Machine-learning estimates, not calculations

| formula | space group | system | functional | result |
|---|---|---|---|---|
| monoclinic HfO2 | P21/c | Lu_Hf substitutional defect and As on the Hf sublattice side by side | ML-predicted HSE06 | reaction energy gain for As_Hf(-3) + Lu_Hf(-1) → As_Hf–Lu_Hf(-4) -0.47 eV |
| h-BN | - | interstitial K atom directly beside a single Mg atom replacing B | ML-predicted HSE06 | E_B (neutral) 5.51 eV |